Predictions of a model fitted to DFT for real and hypothetical materials

When non-crystalline Si$_{0.7}$Ta$_{0.3}$O$_{0.839}$N$_{0.874}$ is calculated with ML-r2SCAN with HSE06's shift (remark: a learned potential made the glass; this method failed a lab check), the estimated optical band gap (Tauc) is 3.58 eV.